Predictions of a model fitted to DFT for materials that may not exist (not first-principles results).

With ML-r2SCAN+rVV10 with HSE06 band edges, we obtain for NaCl(110) [Fm-3m] on top of Si(100) [Fd-3m] a valence band offset of NaCl with respect to Si of -4.24 eV.
Calculations on triclinic Bi3 Ca3 Ni9 P2 Y13 [P-1] with ML-DFT (r2SCAN) yield a predicted energy band gap of 0.00 eV.
With ML-r2SCAN+rVV10 with HSE06 band edges, we obtain for a titanium dopant on a gallium site (Ti_Ga) in tetragonal As2 Cu1 Ga3 Te2 [P-4m2] (remark: further charges may be stable) a (-/0) CTL above the VBM of 0.76 eV.
With ML-r2SCAN and r2SCAN+rVV10, we obtain for orthorhombic Cu2 K1 S4 Ta1 [Ama2] a high-frequency dielectric constant ε∞ of 4.81.